In0.0625Al0.6875Ga0.25As/GaP heterojunction, (001) orientation, at the in-plane lattice constant of GaAs0.375P0.625 by ML-HSE06+SOC (remark: this method failed a lab check) -> electron barrier from the first layer into the second 0.13 eV
ZnxCd1−xSe (x = 0.6875)/CdS heterojunction, (110) orientation, at the in-plane lattice constant of InP by ML-HSE06+SOC (remark: this method failed a lab check) -> electron barrier from the first layer into the second -0.25 eV
In0.5Ga0.5As/In0.375Ga0.625P on GaAs(001) by ML-HSE06+SOC (remark: this method failed a lab check) -> electron barrier from the first layer into the second 0.58 eV
In0.4375Al0.5625As0.6875Sb0.3125/In0.5Ga0.5As0.1875P0.8125 heterojunction, (001) orientation, at the in-plane lattice constant of In0.25Al0.75As by ML-HSE06+SOC (remark: this method failed a lab check) -> electron barrier from the first layer into the second -0.25 eV
Ge1−xSnx (x = 0.0625)/AlAs1−xPx (x = 0.1875) heterojunction, (001) orientation, at the in-plane lattice constant of Ge by ML-HSE06+SOC (remark: this method failed a lab check) -> electron barrier from the first layer into the second -0.09 eV
HgxZn1−xSe (x = 0.625)/InxAl1−xSb (x = 0.625) heterojunction, (001) orientation, at the in-plane lattice constant of InP0.4375Sb0.5625 by ML-HSE06+SOC (remark: this method failed a lab check) -> electron barrier from the first layer into the second 1.31 eV
HgxMg1−xTe (x = 0.5)/Si1−xGex (x = 0.25) heterojunction, (001) orientation, at the in-plane lattice constant of InP by ML-HSE06+SOC (remark: this method failed a lab check) -> electron barrier from the first layer into the second -0.52 eV
HgxMg1−xTe (x = 0.625)/ZnxMg1−xTe (x = 0.125) heterojunction, (001) orientation, at the in-plane lattice constant of Ge by ML-HSE06+SOC (remark: this method failed a lab check) -> electron barrier from the first layer into the second 0.86 eV
AlAs/AlAs0.3125P0.6875 on GaAs0.9375P0.0625(001) by ML-HSE06+SOC (remark: this method failed a lab check) -> electron barrier from the first layer into the second -0.31 eV
InP/CdxMg1−xS (x = 0.125) heterojunction, (001) orientation, at the in-plane lattice constant of GaAs by ML-HSE06+SOC (remark: this method failed a lab check) -> electron barrier from the first layer into the second 0.62 eV
MgS1−xTex (x = 0.1875)/InxAl1−xP (x = 0.6875) heterojunction, (001) orientation, at the in-plane lattice constant of GaSb by ML-HSE06+SOC (remark: this method failed a lab check) -> electron barrier from the first layer into the second -0.55 eV
InxGa1−xAs (x = 0.625)/In0.0625Ga0.9375As0.75Sb0.25 heterojunction, (001) orientation, at the in-plane lattice constant of InP by ML-HSE06+SOC (remark: this method failed a lab check) -> electron barrier from the first layer into the second 0.31 eV